Estimated by a model fitted to DFT

Fm-3m Au(111) on P63/mmc ZrNi3(0001) | ML-estimated r²SCAN+rVV10 | work of separation 3.3 J/m²
Fm-3m Co2MnGa(110) on P-3m1 PtTe2(0001) | ML-estimated r²SCAN+rVV10 | work of separation 1.5 J/m²
CoSi$_2$(110)/Gd$_3$GaO$_6$(110) | ML-estimated r²SCAN+rVV10 (remark: this method failed a lab check: work of separation) | work of separation 1.2 J/m²
TbMg(111)/YScO$_3$(110) | ML-estimated r²SCAN+rVV10 (remark: this method failed a lab check: work of separation) | work of separation 2 J/m²
Ta(110) on Mo2C(101) (ζ-Fe2N structure) | ML-estimated r²SCAN+rVV10 (remark: this method has passed no lab check, and failed one on pairs that react) | work of separation 5 J/m²
Ni$_3$Sn$_4$(100)/NiAl(111) | ML-estimated r²SCAN+rVV10 | work of separation 3.4 J/m²
Hf$_3$Si$_2$(100)/W$_2$C(101) | ML-estimated r²SCAN+rVV10 | work of separation 4.7 J/m²
monoclinic MoTe$_2$(001)/Ge$_2$As$_2$Te$_5$(0001) | ML-estimated r²SCAN+rVV10 (remark: this method failed a lab check: work of separation) | work of separation 0.3 J/m²
TiN(100)/NiAs(10-11) | ML-estimated r²SCAN+rVV10 | work of separation 1.9 J/m²
Bi$_4$O$_7$(010)/TlErS$_2$(0001) | ML-estimated r²SCAN+rVV10 | work of separation 0.6 J/m²
film of La(001) on rock salt-type VN(110) | ML-estimated r²SCAN+rVV10 (remark: this method has passed no lab check, and failed one on pairs that react) | work of separation 3 J/m²
I4/mmm MoSi2(001) on Pnma CoB(001) | ML-estimated r²SCAN+rVV10 | work of separation 4.4 J/m²
Na(110) on ZrN(001) (rock salt structure) | ML-estimated r²SCAN+rVV10 (remark: this method has passed no lab check, and failed one on pairs that react) | work of separation 0.7 J/m²
I4/mcm W5Si3(100) on Fm-3m Ni(100) | ML-estimated r²SCAN+rVV10 | work of separation 3.4 J/m²
AuSn(0001)/TmOI(001) | ML-estimated r²SCAN+rVV10 (remark: this method failed a lab check: work of separation) | work of separation 0.5 J/m²
Pm-3m LaZn(110) on P63/mmc Er(10-10) | ML-estimated r²SCAN+rVV10 | work of separation 2 J/m²
Mo(110)/GdGaO$_3$(100) | ML-estimated r²SCAN+rVV10 (remark: this method failed a lab check: work of separation) | work of separation 2.2 J/m²
TaP(001)/LiGa(100) | ML-estimated r²SCAN+rVV10 | work of separation 3.2 J/m²
PtO$_2$(010)/Pb$_2$O$_3$(100) | ML-estimated r²SCAN+rVV10 | work of separation 1.4 J/m²
CoSi$_2$(110)/Cu$_2$SiS$_3$(010) | ML-estimated r²SCAN+rVV10 (remark: this method failed a lab check: work of separation) | work of separation 1.7 J/m²
PdAs$_2$(100)/MoP$_2$(010) | ML-estimated r²SCAN+rVV10 | work of separation 1.4 J/m²
MnPd(001)/NbRh$_3$(111) | ML-estimated r²SCAN+rVV10 | work of separation 4.3 J/m²
Pbcn MgNb2O6(100) on Pm-3m KMnF3(111) | ML-estimated r²SCAN+rVV10 | work of separation 1 J/m²
BaMoO$_4$(001)/Cu$_2$HgGeS$_4$(001) | ML-estimated r²SCAN+rVV10 | work of separation 0.6 J/m²